# Neural-network predictions

* vanadium digermanide (VGe2) (Fddd, No. 70), (010) face: ML-r²SCAN electron work function 4.39 eV
* NbPd5Zn4 (P4/mmm), (114) surface: ML-r²SCAN electron work function 4.55 eV